formula; symmetry; system; theory; predicted surface band gap [eV]
O2 Y1(201) surface; Pnma; -; ML-r²SCAN; 2.9
O4 Sn1 W1(101) surface; I4₁/amd; -; ML-r²SCAN; 2.8
Sr2SiO4; P21/c; (001) surface; ML-r²SCAN; 3.7
Ba1 La2 Ni1 O5(011) surface; Pnma; -; ML-r²SCAN; 2.2